# Machine-learning estimates for possibly hypothetical materials (not first-principles results)

According to ML-HSE06 hybrid DFT, Ba8Ac15RhO32 (space group #166) has a predicted band gap of 3.40 eV. According to ML-HSE06 hybrid DFT, TiVN (space group #129) has a predicted band gap of 0.00 eV. According to ML-HSE06 hybrid DFT, Sc4C2OCl2 (space group #186) has a predicted band gap of 1.27 eV. According to ML-HSE06 hybrid DFT, Cu3TaTeSe3 (space group #160) has a predicted band gap of 2.18 eV.